# Values estimated by a neural network for possibly hypothetical materials (not simulated directly)

According to ML-r²SCAN, a (0 1 0)-oriented surface of Ti2ErNaO6 [Pmn21, orthorhombic] (remark: 4f levels left out) has an ionization potential of 7.0 eV.